formula	space group	functional	electron effective mass [electron masses]
Zn<sub>2</sub>GeF<sub>6</sub>	#162	ML-DFT-r2SCAN	0.63
zinc tungsten oxide Zn<sub>2</sub>W<sub>3</sub>O<sub>8</sub>	#8	ML-r2SCAN+U	4.3
SnSbTeSeI	#150	ML-r2SCAN+rVV10	0.254
AlCr<sub>4</sub>Rh<sub>3</sub>Br<sub>18</sub>Cl<sub>6</sub>	#1	ML-r2SCAN+U+rVV10	7.4
calcium tin fluoride CaSnF<sub>6</sub>	#163	ML-r2SCAN+U	0.74
Mg4Zr3O10	I4/mmm	ML-DFT-r2SCAN	0.65
cesium rubidium tin oxide Cs<sub>2</sub>Rb<sub>2</sub>SnO<sub>4</sub>	#14	ML-r2SCAN+rVV10	0.42
RbLiThS3	C2/m	ML-r2SCAN+rVV10	0.86